Output of a DFT surrogate for real and hypothetical materials (not simulated directly):

According to ML-DFT (r2SCAN), Li3Zn2Re4N9 in C2/m has an electronic dielectric constant of 10.8.

According to ML-r2SCANh, Mg3CrN4 in Pmn2_1 has an electronic dielectric constant of 5.22.

At the ML-hybrid DFT (HSE06) level, Gd16InBiO27 in C2/m shows an electronic dielectric constant of 4.01.

At the ML-DFT (r2SCAN) level, Bi12TeO20 in I23 shows an electronic contribution to the dielectric constant from r2SCAN of 5.91.